These calculated values have been blurred a little, so none is exact.

Entry for CaF<sub>2</sub>(110) with a TiN(100) overlayer (remark: this method failed a lab check: a barrier's change between two metals on one substrate): approximate r2SCAN+rVV10 with HSE06 band edges φ<sub>Bp</sub> = about 7.22 eV.
With the approximate HSE06 + spin-orbit coupling functional, the conduction band step from In<sub>0.8125</sub>Ga<sub>0.1875</sub>As<sub>0.875</sub>Sb<sub>0.125</sub> to InAs<sub>0.5625</sub>Sb<sub>0.4375</sub> for In0.8125Ga0.1875As0.875Sb0.125/InAs0.5625Sb0.4375 on InP0.5Sb0.5(001) (remark: a layer has next to no gap) works out to -0.01 eV.
In the approximate DFT (r2SCAN) description of interstitial C (C<sub>i</sub>) diffusion in hafnium(IV) silicate (I4<sub>1</sub>/amd, zircon-type, +4 charge state), the migration energy barrier along the [0 0 1] direction is 1.9 eV.
Note on the chlorine interstitial at the interface between In<sub>0.5</sub>Al<sub>0.5</sub>As and the In<sub>0.5</sub>Ga<sub>0.5</sub>As(001) substrate (1.44×10¹⁴/cm²): interfacial segregation energy relative to bulk In<sub>0.5</sub>Al<sub>0.5</sub>As with approximate hybrid DFT (HSE06) is -0.06 eV.
The table lists the approximate PBE0 (0/-1) charge transition level above the VBM for the W<sub>Hf</sub>-La<sub>Zr</sub> complex in hafnium zirconate (Pc, ordered mixed crystal) as 4.36 eV.
The E<sub>bind</sub> for (N<sub>O</sub>–Zr<sub>Al</sub>)<sup>-1</sup> from N<sub>O</sub><sup>-1</sup> + Zr<sub>Al</sub><sup>0</sup> (> 0 is attractive) for the Zr<sub>Al</sub>-N<sub>O</sub> complex in corundum (aluminium oxide), according to approximate DFT (r2SCAN), is 0.6 eV.
The table lists the approximate hybrid DFT (HSE06) E<sub>bind</sub> for neutral defects (> 0 is attractive) for the P<sub>C</sub>-O<sub>C</sub> complex in 4H-carborundum as about 0.56 eV.
The approximate hybrid DFT (HSE06) value of the E<sub>bind</sub> for neutral defects (> 0 is attractive) for a vacancy of Sb next to interstitial H in zinc-blende GaSb (F-43m) (remark: v_Sb–H_i can rearrange into a lower defect; v_Sb can rearrange into a lower defect) is 2.03 eV.
The approximate r2SCAN with HSE06 band edges φ<sub>Bp</sub> for NiP on AlGaN2(10-10) (remark: this method failed its lab check) is about 2.5 eV.
As for interstitial W (W<sub>i</sub>) diffusion in aluminium nitride (+2 charge state, unpaired electrons: 2), the upper bound on the 3D migration barrier with approximate DFT (r2SCAN) comes out at 2.2 eV.
According to approximate hybrid DFT (HSE06), the E<sub>bind</sub> for neutral defects (> 0 is attractive) for the V<sub>Al</sub>-O<sub>As</sub> complex in aluminium arsenide (remark: v_Al can rearrange into a lower defect) equals 2.88 eV.
The approximate r2SCAN+rVV10 with HSE06 band edges functional places the φ<sub>Bn</sub> for P63/mmc C(0001) on Pmc21 InGaN2(010) [wurtzite (10-10)] (remark: this method failed a lab check: a barrier's change between two metals on one substrate) at 1.1 eV.
